Learned estimates of DFT results for real and hypothetical materials (not first-principles results)

AgCdInS$_3$ in Cm by ML-HSE06 -> estimated E$_g$ 1.3 eV
C$_{17}$H$_{15}$N$_3$O$_4$S in P1 by an ML model of an optimally tuned hybrid with spin-orbit coupling -> estimated E$_g$ 4.4 eV
Nb$_2$VCoF$_{12}$ in Fmm2 by ML-HSE06 -> estimated E$_g$ 1.8 eV
Li$_3$ZnScSe$_4$ in P$\bar{4}$3m by ML-HSE06 -> estimated E$_g$ 3.6 eV